formula	space group	theory	electron effective mass m* [m_0]
monoclinic C10H22N4O10	C2, #5	ML-r2SCAN+rVV10	9.9
rhombohedral Cr2PbTl2O8	R-3m, #166	ML-r2SCAN	2.27
Bi6Mo2O15	P31c	ML-r2SCAN	2.9
monoclinic ScCe2Na3S6	C2/m, #12	ML-r2SCAN+rVV10	1.16